Surrogate-model predictions

Within estimated r²SCAN+rVV10, cubic BeS (110) on top of orthorhombic In4Se3 (010) is found to have a work of separation of 0.2 J/m².
Within estimated r²SCAN+rVV10, tetragonal CuAl2 (101) on top of tetragonal SrS2 (100) (remark: this method failed a lab check: work of separation) is found to have a work of separation of 1.8 J/m².
hexagonal Hf (10-11) on top of tetragonal InGaAs2 (100) [zincblende (110)] was studied in estimated r²SCAN+rVV10 (remark: this method failed a lab check: work of separation), where its work of separation equals 2.6 J/m².
Im-3m Nb(110) on I-43d Cu15Si4(110) was studied in estimated r²SCAN+rVV10, where its work of separation equals 3.9 J/m².